Crystal, Symmetry, Method, Conduction spin splitting coefficient α [eV Å]
Ca₇Zn₅Sn₃As₁₀, Aem2, ML-r2SCAN + SOC, 0.166
Sr₂SiS₄, Ama2, ML-r2SCAN + SOC, 0.060
LaGaTe₃, R3̄c, ML-r2SCAN + SOC, 0.000
Ba₃Al₂ZrO₈, P3̄m1, ML-r2SCAN + SOC, 0.000